Estimates from a network trained on simulations for real and hypothetical materials (not simulated directly).

an ML model of a dielectric-dependent hybrid with spin–orbit coupling run on PbZr0.75Sn0.25O3/LaScO3 on PbSn0.5Ti0.5O3(001) (remark: this method failed a lab check) finished: valence band discontinuity ΔE_v (positive if higher in PbZr0.75Sn0.25O3) = 0.72 eV
ML-r2SCAN meta-GGA run on amorphous SiO2/HfO2 stack with an oxide layer whose cations are 75% lutetium and 25% lanthanum (remark: a learned potential made the glass; this method failed a lab check; the HfO2 is largely crystalline) finished: V_th shift = -0.348 V
ML-r2SCAN meta-GGA run on Ir (Fm-3m, cubic), single rhodium impurity atom finished: E_sol relative to the pure solute element = -0.09 eV
ML-r2SCAN meta-GGA run on Ca3Nb3Ga (Cmcm, orthorhombic) finished: plasma frequency = 2.52 eV
ML-r2SCAN+U run on Li4Fe2Co5Cu2O16 (Cc, monoclinic) finished: hole mass = 5.1 m_0
ML-r2SCAN meta-GGA run on La2BiTlS5 (Pnma) (remark: without LO-TO splitting) finished: maximum zone-center phonon frequency (no LO-TO splitting) = 304 cm-1
ML-HSE06 hybrid DFT run on La2GeN (Cmcm, orthorhombic) finished: predicted band-gap energy = 0.00 eV
ML-r2SCAN meta-GGA run on amorphous Zr69W31 (remark: a learned potential made the glass) finished: ΔE_form = 0.22 eV per atom
ML-BEEF-vdW, on RPBE's structures run on Ca8In2Bi (C2/m, monoclinic), (31-1)-oriented surface finished: ΔE_ads of O* (DFT, BEEF-vdW) = -2.97 eV
ML-r2SCAN+rVV10 run on single-layer HfSe2/Os (0001) interface finished: unrelaxed work of adhesion = 1.22 J m-2
ML-HSE06 with spin–orbit coupling run on In0.125Ga0.875As0.25Sb0.75/GaAs0.0625Sb0.9375 on InAs(001) (remark: this method failed a lab check) finished: conduction band discontinuity ΔE_c (positive if higher in GaAs0.0625Sb0.9375) = 0.24 eV
ML-r2SCAN meta-GGA run on crystalline Zr3ScN4 on top of amorphous ZrO2 (remark: a learned potential made the glass) finished: unrelaxed W_sep = 2.49 J m-2
ML-HSE06 hybrid DFT run on luzonite-type InGa3As4, Sn_In (remark: further charges may be stable) finished: charge-state transition level (+/0) referenced to the VBM = 1.02 eV
ML-HSE06 hybrid DFT run on Dy2Se3 (Fddd, orthorhombic), Zr_Dy (remark: further charges may be stable; 4f levels left out) finished: charge-state transition level (+/0) referenced to the VBM = 1.75 eV
ML-r2SCAN meta-GGA run on melt-quenched amorphous Co66W5Y29 (remark: a learned potential made the glass) finished: gravimetric density = 7.34 g cm⁻³
ML-r2SCAN meta-GGA run on melt-quenched amorphous B18Fe63Mo19 (remark: a learned potential made the glass; the modulus is about 15% above a fully relaxed glass's) finished: modulus of elasticity = 173 GPa
ML-r2SCAN+rVV10 run on Y5Co2Te (I4/mcm, tetragonal), (310)-oriented surface finished: E_surf = 1.04 J m-2
ML-r2SCAN+rVV10 run on RbBe2KBr4 (P2/m) finished: predicted band-gap energy = 3.55 eV
ML-r2SCAN+rVV10 run on Rb3UF7 (Cm, monoclinic) finished: shear modulus G = 13.2 GPa
ML-r2SCAN meta-GGA run on amorphous Ge72Mo28 oxynitride with 49% N (remark: a learned potential made the glass) finished: static k value = 12.4
ML-HSE06 hybrid DFT run on PbS (Fm-3m, cubic), Gd_Pb (remark: further charges may be stable; 4f levels left out) finished: charge-state transition level (+/0) referenced to the VBM = 0.78 eV
ML-HSE06 with spin–orbit coupling run on InAs/Al0.75Ga0.25As0.3125Sb0.6875 heterojunction, (001) orientation, at the in-plane lattice constant of InP (remark: this method failed a lab check) finished: valence band discontinuity ΔE_v (positive if higher in InAs) = -0.15 eV
ML-r2SCAN with HSE06 band edges run on V3Si deposited on H-terminated diamond (110) (remark: this method failed a lab check) finished: electron Schottky barrier = 4.91 eV
ML-r2SCAN meta-GGA run on Dy6MoO12 (R-3, rhombohedral) (remark: 4f levels left out) finished: predicted band-gap energy = 2.48 eV